Estimates for ideal, clean interfaces

We ran ML-predicted r2SCAN+rVV10 on Mg (10$\bar{1}$1) with a TiAl (101) overlayer and found that its interface separation energy is 2.09 J m⁻².

We ran ML-predicted r2SCAN+rVV10 on BaPdS$_{2}$ (110) with a Nb$_{3}$Te (111) overlayer (remark: this method failed a lab check: work of separation) and found that its interface separation energy is 2.21 J m⁻².